ML-r2SCAN+rVV10 predicts that KMnAu2 [I-4m2] has a C_abs/V of a small sphere in water (700–1350 nm) of 10 μm²/μm³.

ML-r²SCAN gives Al₂EuGa₂ [I4/mmm, #139] a C_abs/V of a small sphere in water (700–1350 nm) of 4.8 μm²/μm³.

ML-r²SCAN predicts that BMg₇Rh₂₉Ru₂Y₁₅Zn₂₁ [P4mm, #99] has a C_abs/V of a small sphere in water (700–1350 nm) of 4.9 μm²/μm³.

ML-r²SCAN gives Au₂CaPd₃ [P6/mmm, #191] a C_abs/V of a small sphere in water (700–1350 nm) of 5.0 μm²/μm³.

ML-r²SCAN predicts that YAu12Al6 [R-3m] has a C_abs/V of a small sphere in water (700–1350 nm) of 2.7 μm²/μm³.

ML-r²SCAN predicts that Au₂Ca₃Ga₁₂Pt₆Si₄Y₇ [R3̄m, #166] has a C_abs/V of a small sphere in water (700–1350 nm) of 5.4 μm²/μm³.

ML-r²SCAN predicts that B₂OsV₂ [I4/mmm, #139] has a C_abs/V of a small sphere in water (700–1350 nm) of 4.1 μm²/μm³.

ML-r²SCAN gives IrNi₈Y₂ [Immm, #71] a C_abs/V of a small sphere in water (700–1350 nm) of 3.9 μm²/μm³.